ML-r2SCAN with HSE06 band edges gives the InAs(100)/Ti3Pt5 interface (remark: this method failed a lab check) an n-type Schottky barrier height of -0.3 eV.

ML-r2SCAN with HSE06 band edges predicts that the 3C-SiC(100)/ScNiSi interface (remark: this method failed a lab check) has an n-type Schottky barrier height of 0.4 eV.

ML-r2SCAN with HSE06 band edges gives the c-BN(001)/RhSn2 interface (remark: this method failed a lab check) an n-type Schottky barrier height of 3.4 eV.

ML-r2SCAN with HSE06 band edges predicts that ZrNi3 on AlP(001) (remark: this method failed a lab check) has an n-type Schottky barrier height of 0.6 eV.

ML-r2SCAN with HSE06 band edges predicts that the 6H-SiC(0001)/LaZn4 interface (remark: this method failed a lab check) has an n-type Schottky barrier height of 0.9 eV.

ML-r2SCAN with HSE06 band edges gives Ti2N on ZnTe(001) (remark: this method failed a lab check) an n-type Schottky barrier height of 1.3 eV.

ML-r2SCAN with HSE06 band edges gives CuAl on diamond(110) (remark: this method failed a lab check) an n-type Schottky barrier height of 4.4 eV.

ML-r2SCAN with HSE06 band edges gives the Si(111)/Ti2Ga interface, with interfacial Ti (remark: this method failed a lab check) an n-type Schottky barrier height of 0.3 eV.

ML-r2SCAN with HSE06 band edges predicts that Sc3Si5 on GaN(0001) (remark: this method failed a lab check) has an n-type Schottky barrier height of 0.7 eV.

ML-r2SCAN with HSE06 band edges predicts that the ZnSe(001)/MoIr3 interface (remark: this method failed a lab check) has an n-type Schottky barrier height of 1.5 eV.

ML-r2SCAN with HSE06 band edges gives the diamond(100)/Hf5Si3 interface (remark: this method failed a lab check) an n-type Schottky barrier height of 4.0 eV.

ML-r2SCAN with HSE06 band edges predicts that the CdTe(110)/ZrNi3 interface (remark: this method failed a lab check) has an n-type Schottky barrier height of 0.0 eV.

ML-r2SCAN with HSE06 band edges predicts that the InAs(100)/YPt2 interface (remark: this method failed a lab check) has an n-type Schottky barrier height of -0.6 eV.

ML-r2SCAN with HSE06 band edges predicts that the β-Ga2O3(100)/YZn12 interface (remark: this method failed a lab check) has an n-type Schottky barrier height of 0.2 eV.

ML-r2SCAN with HSE06 band edges predicts that the diamond(110)/VIr interface (remark: this method failed a lab check) has an n-type Schottky barrier height of 4.2 eV.

ML-r2SCAN with HSE06 band edges gives the CdS(000-1)/VSi2 interface (remark: this method failed a lab check) an n-type Schottky barrier height of 0.3 eV.

ML-r2SCAN with HSE06 band edges predicts that the Si(111)/Pd5B2 interface, with interfacial Ge (remark: this method failed a lab check) has an n-type Schottky barrier height of 0.6 eV.

ML-r2SCAN with HSE06 band edges gives the CdS(000-1)/ScPt interface (remark: this method failed a lab check) an n-type Schottky barrier height of 0.2 eV.

ML-r2SCAN with HSE06 band edges gives the Si(100)/HfGa2 interface, with interfacial Y (remark: this method failed a lab check) an n-type Schottky barrier height of 0.2 eV.

ML-r2SCAN with HSE06 band edges gives PdCoO2 on N-terminated diamond(001) (remark: this method failed a lab check) an n-type Schottky barrier height of 3.4 eV.

ML-r2SCAN with HSE06 band edges predicts that Ni2In3 on BeTe(001) (remark: this method failed a lab check) has an n-type Schottky barrier height of 1.8 eV.

ML-r2SCAN with HSE06 band edges predicts that the Si(111)/CrB2 interface, with interfacial In (remark: this method failed a lab check) has an n-type Schottky barrier height of 0.6 eV.

ML-r2SCAN with HSE06 band edges predicts that the α-Ga2O3(11-20)/TiPt3 interface (remark: this method failed a lab check) has an n-type Schottky barrier height of 1.0 eV.

ML-r2SCAN with HSE06 band edges gives the GaAs(100)/TiSe interface (remark: this method failed a lab check) an n-type Schottky barrier height of 0.8 eV.

ML-r2SCAN with HSE06 band edges predicts that the H-terminated diamond(111)/ScNi interface (remark: this method failed a lab check) has an n-type Schottky barrier height of 4.0 eV.

ML-r2SCAN with HSE06 band edges predicts that the AlN(10-10)/Rh2P interface (remark: this method failed a lab check) has an n-type Schottky barrier height of 2.6 eV.

ML-r2SCAN with HSE06 band edges predicts that the GaN(0001)/PtGe interface (remark: this method failed a lab check) has an n-type Schottky barrier height of 1.4 eV.

ML-r2SCAN with HSE06 band edges predicts that the AlSb(001)/ScNiGa2 interface (remark: this method failed a lab check) has an n-type Schottky barrier height of 0.8 eV.

ML-r2SCAN with HSE06 band edges gives HfRu on BeTe(001) (remark: this method failed a lab check) an n-type Schottky barrier height of 1.8 eV.

ML-r2SCAN with HSE06 band edges predicts that the GaSb(100)/V2AlC interface (remark: this method failed a lab check) has an n-type Schottky barrier height of 0.3 eV.

ML-r2SCAN with HSE06 band edges predicts that the Si(110)/CoZn13 interface, with interfacial Te (remark: this method failed a lab check) has an n-type Schottky barrier height of 0.4 eV.

ML-r2SCAN with HSE06 band edges gives the H-terminated diamond(111)/LaSn3 interface (remark: this method failed a lab check) an n-type Schottky barrier height of 4.3 eV.